compound & space group & system & method & remark & result \\
\hline
non-crystalline La$_{0.54}$Ti$_{0.33}$Ge$_{0.13}$O$_{x}$ & - & - & ML-r2SCAN+rVV10 & a learned potential made the glass & ΔE$_{f}$ -3.41 eV per atom \\
SbBSeS$_{3}$ & #1 & - & ML-r2SCAN+rVV10 & - & mean κ$_{lat}$ at 300 K with no phonon–isotope scattering (r2SCAN phonon BTE) 3.10 W/(m K) \\
Gd$_{6}$GeC$_{2}$N$_{9}$Cl$_{3}$ & #65 & - & ML-r2SCAN+rVV10 & - & electron effective mass 1.33 m_0 \\
CuGaTeS & Cc & Si on Ga's site, in the growth that favours it most & ML-r2SCAN with HSE06 band edges & further charges may be stable & E$_{form}$ (E$_{F}$ at midgap) 0.89 eV \\
SbSi$_{2}$(10-12) slab & #181 & - & ML-r2SCAN+rVV10 & - & vacuum work function 4.65 eV \\
SrMg$_{6}$BeS$_{8}$ & #31 & - & ML-DFT-r2SCAN & - & high-frequency dielectric constant ε$_{∞}$ (r2SCAN) 4.04 \\
non-crystalline Bi$_{0.74}$Ta$_{0.21}$Mg$_{0.05}$O$_{x}$ & - & - & ML-r2SCAN with HSE06's shift & a learned potential made the glass; this method failed a lab check & estimated E$_{g}$ (Tauc) 3.45 eV \\
OsO$_{2}$ on a Si (111) substrate, with interfacial La & - & - & ML-DFT-r2SCAN & - & interfacial energy -4.20 J/m^2 \\
PdIn on a GaP (110) substrate & - & - & ML-DFT-r2SCAN & - & interfacial energy 0.93 J/m^2 \\
CuSc & #221 & point defect $\mathrm{v_{Sc}}^{0}$, Sc-rich & ML-DFT-r2SCAN & - & defect formation enthalpy ΔH$_{f}$ 1.90 eV \\
SiO$_{2}$/HfO$_{2}$ (amorphous, oxide dipole layer with Ti/Cs = 75/25) & - & - & ML-DFT-r2SCAN & a learned potential made the glass; this method failed a lab check; the HfO2 is largely crystalline & threshold voltage shift ΔV$_{th}$ -0.651 V \\
DyTaZn & #194 & - & ML-DFT-r2SCAN & 4f levels left out & estimated energy band gap 0.00 eV \\
Ho on a CdSe (000-1) substrate & - & - & ML-DFT-r2SCAN & - & interfacial energy -3.10 J/m^2 \\
Bi3Ru on amorphous Al2O3 & - & - & ML-DFT-r2SCAN & a learned potential made the glass & rigid work of separation 0.15 J/m^2 \\
Y3Sc2Tl3Si2 & P4/nmm & - & ML-r2SCAN+rVV10 & - & average linear thermal expansivity at T = 300 K 12.1 ppm/°C \\
Gd2Ge2O7 & Fd-3m & O vacancy & ML-DD-RSH-CAM & further charges may be stable & (+/0) charge transition level above the VBM 4.49 eV \\
Nb$_{2}$CuGe$_{2}$(114) slab & #71 & - & ML-r2SCAN+rVV10 & - & vacuum work function 4.48 eV \\
Sc$_{3}$Zn$_{7}$Ga$_{2}$ & #161 & - & ML-DFT-r2SCAN & - & Drude plasma energy ħΩ_p 3.62 eV \\
PuMg$_{7}$B$_{16}$ & #191 & - & ML-r2SCAN+rVV10 & - & estimated energy band gap 0.00 eV \\
non-crystalline Zn–Se–S (21 at.% Zn, 47 at.% Se and 32 at.% S) & - & - & ML-r2SCAN with HSE06's shift & a learned potential made the glass; this method failed a lab check & estimated E$_{g}$ (Tauc) 1.60 eV \\
Cs2Rb4CaMg2Ta6O21 & Fmm2 & - & ML-r2SCAN, without spin-orbit coupling, averaged at 300 K, over all directions & - & avg. m$_{h}$* 3.20 m_0 \\
Zr$_{6}$V$_{5}$FeGe$_{2}$B$_{4}$ & #156 & - & ML-DFT-r2SCAN & - & heat of formation -0.56 eV per atom \\
Fr$_{3}$La$_{3}$CeS$_{8}$ & #166 & - & ML-r2SCAN+rVV10 & - & valence-band hole effective mass 1.87 m_0 \\
non-crystalline Y$_{0.61}$Zr$_{0.35}$Nb$_{0.04}$O$_{x}$ & - & - & ML-DFT-r2SCAN & a learned potential made the glass & static dielectric constant 20.9 \\